Predictions of a model fitted to DFT for real and hypothetical materials:

[ML-HSE06] LiSbTeO6 (space group R3): predicted E_g^dir (with SOC) = 3.62 eV